* MoSeO in P-6m2, O and Se on each other's sites, charge: 0: ML-r2SCAN+rVV10 energy to exchange two nearby atoms 0.32 eV
* rhombohedral Sc2Zr3N6 in R-3c, neutral Zr vacancy (VZr), μ_Zr at the Zr-rich limit: ML-r²SCAN defect formation energy 9.53 eV